- PdRuGeO6 (P4_2nm, no. 102): ML-r²SCAN average electron effective mass 2.17 m_e